These calculated values have been blurred a little, so none is exact

| formula | space group | system | functional | remark | result |
|---|---|---|---|---|---|
| Hf0.5Zr0.5O2 in hafnia's polar orthorhombic form, with Hf and Zr in alternate (001) planes | - | complex of Ti substituting for Hf and a H atom at an interstitial site | approximate HSE06 | - | binding energy associated with Ti_Hf(-1) + H_i(-1) → Ti_Hf–H_i(-2) 0.13 eV |
| α-quartz SiO2 | P3221 | nearest-neighbor pair of a Hf_Si substitution and Al replacing a Si atom | approximate HSE06 | - | charge-neutral pair binding energy 0.05 eV |
| monoclinic HfO2 | P21/c | Lu_Hf-Sn_Hf pair | approximate HSE06 | - | binding energy in the neutral charge state -0.07 eV |
| 4H-SiC | - | substitutional Be on the Si sublattice paired with N substituting for C | approximate HSE06 | - | complex binding energy for total charge -1 2.36 eV |
| silicon | - | C-on-Si substitution and an interstitial H atom on neighbouring sites | approximate HSE06 | - | association energy for C_Si(0) + H_i(0) → C_Si–H_i(0) 1.49 eV |
| θ-Al2O3 | C2/m | nearest-neighbour pair of Mg at a site normally held by Al and Ga substituting for Al | approximate HSE06 | - | energy gain upon Ga_Al(0) + Mg_Al(0) → Ga_Al–Mg_Al(0) -0.2 eV |
| monoclinic ZrO2 | - | nearest-neighbor pair of a C_O substitution and carbon replacing an oxygen atom | approximate HSE06 | C_O–C_O(+6) may not be converged; a level of C_O–C_O may be missing | charge-conserving binding energy for C_O(+3) + C_O(+3) → C_O–C_O(+6) 2.33 eV |
| β-Ga2O3 | - | first-neighbour pair formed by one Ge atom in place of a host Ga atom and a single N atom replacing O | approximate HSE06 | - | E_B (neutral) 2.53 eV |
| wurtzite AlN | P63mc | first-neighbour pair formed by a single Li atom replacing Al and substitutional Ti on the Al site | approximate HSE06 | - | energy gain upon Li_Al(0) + Ti_Al(+1) → Li_Al–Ti_Al(+1) 0.81 eV |